Machine-learning estimates, not calculations

| Formula | Method | Remark | Work of separation [J/m²] |
|---|---|---|---|
| P6/mmm ScB2(11-20) on Pnma LaAsTe(001) | surrogate r2SCAN+rVV10 | this method failed a lab check: work of separation | 1.51 |
| VRh3(100)/MgPd(110) | surrogate r2SCAN+rVV10 | - | 3.44 |